These calculated values have been blurred a little, so none is exact

compound	space group	system	method	remark	result
ZrO2	-	diffusing Mg interstitials carrying total charge +2, monoclinic	approximate r2SCAN	-	migration barrier (in all three dimensions) 2.17 eV
β-Ga2O3	-	S at a site normally held by O and the In_Ga substitutional defect side by side	approximate HSE06	-	location of ε(+2/0) above the valence band edge 1.51 eV
diamond-cubic Ge	Fd-3m	C_Ge-V_Ge pair	approximate HSE06	at or just beyond a band edge in HSE06	-3/-4 level relative to the VBM 0.69 eV
θ-Al2O3	-	Si in place of one Al atom	approximate HSE06	-	charge transition level (+1/-1) below the conduction band minimum 0.44 eV
SnO2	P42/mnm	+2 state of Pt atom at an interstitial site, rutile	approximate r2SCAN	-	activation energy for migration (along [0 0 1]) 1.17 eV
HfZrO4	Pc	Si replacing a Hf atom next to a vacant Hf site, an ordered alloy	approximate HSE06	Si_Hf–v_Hf(+1) can rearrange into a lower defect; the host may rearrange around Si_Hf–v_Hf(+1); a lower state of Si_Hf–v_Hf(+1) may be missing; v_Hf(0) can rearrange into a lower defect; the host may rearrange around v_Hf(0); v_Hf can rearrange into a lower defect	binding energy (positive if they attract) (Si_Hf(+1) + v_Hf(0) → Si_Hf–v_Hf(+1)) 1.21 eV
rutile TiO2	-	F_O with a neighbouring V_O in charge state +3	approximate HSE06	The guest and the vacancy have formal charges of one sign, so they may repel, and be kept together only by the definition	energy barrier for diffusion (excluding formation) (in all three dimensions) 1.66 eV
monoclinic HfO2	-	In_Hf substitutional defect next to the Ba-on-Hf substitution	approximate HSE06	the host may rearrange around Ba_Hf–In_Hf(-1); the host may rearrange around Ba_Hf(0)	binding energy of the -1 complex 1.1 eV
TiC	Fm-3m	Si migration by the vacancy mechanism, rock-salt, on Ti's site, paired with a vacancy of Ti	approximate r2SCAN	The C atoms round a vacancy of Ti can bond to each other in many ways, of which a search meets only some	migration barrier (in all three dimensions) 5.98 eV
hafnon, HfSiO4	-	H_i defect and F on the O sublattice on neighbouring sites	approximate HSE06	-	binding energy at E_F = mid-gap -0.41 eV
C-type Y2O3	-	nearest-neighbor pair of a V_O vacancy and Al replacing an Y atom	approximate HSE06	-	energy gain upon Al_Y(-1) + v_O(-1) → Al_Y–v_O(-2) 0.58 eV
wurtzite ZnO	-	Ag on Zn's site next to Mg on Zn's site	approximate HSE06	-	binding energy (positive if they attract) (between neutral defects) -0.43 eV
hexagonal La2O3	-	Zr_La + V_La complex in charge state -2	approximate r2SCAN	-	hopping barrier for long-range diffusion (within the (0 0 1) plane) 1.31 eV
rutile GeO2	-	vacancy of Ge next to interstitial H	approximate HSE06	v_Ge–H_i can rearrange into a lower defect; v_Ge can rearrange into a lower defect	binding energy (positive if they attract) (v_Ge(-3) + H_i(+1) → v_Ge–H_i(-2)) 2.87 eV
beta-Si3N4	-	substitutional Ti on the Si site next to an empty N lattice site	approximate HSE06	-	ε(-2/-3) above the valence band maximum 5.5 eV
CuAu-I ordered InGaAs2	P-4m2	vacancy on the Ga sublattice immediately neighbouring the Sn-on-In substitution, an ordered alloy	approximate HSE06	Sn_In–v_Ga can rearrange into a lower defect; v_Ga can rearrange into a lower defect	neutral complex dissociation energy 0.54 eV